Neither calculated nor measured, every value below is a machine-learned model's estimate of what the named method would find. Some random noise has been added.

For Co(0001) on X1 oxyorthosilicate-type La2SiO5(100) with Cr at 0.40 monolayer coverage between them (remark: this method failed a lab check: a work of adhesion's change between two substrates), the relaxed work of separation at the ML-predicted r2SCAN+rVV10 level of theory is 1.5 J/m2.
The short answer is that the ML-predicted r2SCAN interfacial work of separation for an overlayer of Al3Sc(111) on TaN(001) (rock salt structure) with Mg at a dose of 2.8e14 cm^-2 at the buried interface (remark: not checked against measurements) is 0.6 J/m².
Entry for Ni(111) deposited over 7.9 Cl atoms per square nanometre on spinel-type MgGa2O4(001) (remark: this method failed a lab check: a work of adhesion's change between two substrates): ML-predicted r2SCAN+rVV10 relaxed work of separation (impurity left on the energetically preferred surface) = 0.6 J/m².
If ML-predicted r2SCAN+rVV10 is used for the Ti(0001)/ScN(001) (rock salt structure) interface with O at a dose of 9.9e14 cm^-2 (remark: this method failed its lab check), the resulting film-substrate work of separation (including relaxation, with the impurity remaining on the surface where it is more stable) is 2.2 J/m².
The table lists the ML-predicted r2SCAN work of separation after relaxation for the Sn(100)/SiC(11-20) (4H structure) interface after the addition of O at 11.2 atoms per nm² (remark: not checked against measurements) as 1.99 J/m2.
Within ML-predicted r2SCAN+rVV10, the relaxed work of separation for BaO-ended BaTiO3(001) (cubic perovskite structure) coated with Pd(001), with 5.0 atoms/nm² of Mn at the boundary (remark: this method failed a lab check: a work of adhesion's change between two substrates) comes to about 1.5 J/m².
Density functional theory with ML-predicted r2SCAN puts the relaxed work of separation (cost per unit area of detaching the film, with the impurity on the more favourable face) for FeSi-type CoSi(110) coated with Mo(110), with 6.2 atoms/nm² of C at the boundary (remark: not checked against measurements) at 3.05 J/m².
If you need the work of separation (relaxed, with the impurity staying on whichever surface gives the lower energy) for a layer of Ag(001) on a substrate of Sr-ended SrHfO3(010) (orthorhombic perovskite structure) with 6.0e14 B atoms per square centimetre sandwiched between them (remark: not checked against measurements), ML-predicted r2SCAN gives 1.8 J/m2.
For In(101) deposited over Zr at 9.2 atoms per nm² on Al2O3(100) (β-gallia structure) (remark: this method failed a lab check: a work of adhesion's change between two substrates), the relaxed separation work at the ML-predicted r2SCAN+rVV10 level of theory is 1.14 J/m².
In the case of the interface between CuPd(110) and WO3(010) (monoclinic tungsten trioxide structure) containing H at 6.3 atoms per nm² (remark: this method failed a lab check: a work of adhesion's change between two substrates), the relaxed separation work (lower of the values for leaving the impurity on the film or on the substrate) from ML-predicted r2SCAN+rVV10 is 0.45 J/m2.
System: a layer of Cu(001) on a substrate of rock salt-type TaN(001) with 12.5 N atoms per square nanometre sandwiched between them (remark: not checked against measurements); functional: ML-predicted r2SCAN; impurity-modified work of separation: about 1.4 J/m².
Result for an overlayer of Ga(010) on polar orthorhombic hafnia-type ZrO2(110) with O at a dose of 9.0e14 cm^-2 at the buried interface (remark: this method failed a lab check: a work of adhesion's change between two substrates), ML-predicted r2SCAN+rVV10 level, relaxed separation work (lower of the values for leaving the impurity on the film or on the substrate): about 2.2 J/m2.
Method: ML-predicted r2SCAN+rVV10; property: relaxed separation work; structure: the Ni(001)/RuO2(100) (rutile structure) stack with 7.2 atoms of C per square nanometre between the layers (remark: this method has passed no lab check, and failed one on pairs that react); value: about 1.7 J/m².
Based on ML-predicted r2SCAN, the impurity-modified work of separation for Pd(001) deposited over 1.05 ML of Cl on MoO2(100) (tugarinovite structure) (remark: not checked against measurements) is estimated at about 1.70 J/m².
The work of adhesion (energy per area to part the interface into relaxed surfaces, leaving the impurity where the energy is lower) obtained with ML-predicted r2SCAN+rVV10 for the Pb(001)/Ti-ended Ti2AlC(0001) (211 MAX structure) interface after the addition of 3.1 atoms of B per square nanometre (remark: this method has passed no lab check, and failed one on pairs that react) is 2.22 J/m2.
When Sb(0001) deposited over F at a coverage of 0.71 ML on Re-ended rhenium diboride-type ReB2(0001) (remark: not checked against measurements) is treated with ML-predicted r2SCAN, the work of separation (relaxed separated slabs minus the joined interface, per unit area, with the impurity on its preferred side) is about 1.1 J/m².
The value we adopt for the ML-predicted r2SCAN+rVV10 work of adhesion (energy per area to part the interface into relaxed surfaces, leaving the impurity where the energy is lower) of Nb(110) bonded to HfN(110) (rock salt structure) with F at an areal density of 3.5 nm^-2 in between (remark: this method has passed no lab check, and failed one on pairs that react) is 1.69 J/m2.
The value we adopt for the ML-predicted r2SCAN relaxed separation work (lower of the values for leaving the impurity on the film or on the substrate) of Rh(111) on Li3PO4(110) (lithiophosphate structure) with 3.9 atoms of B per square nanometre between them (remark: not checked against measurements) is about 0.75 J/m2.
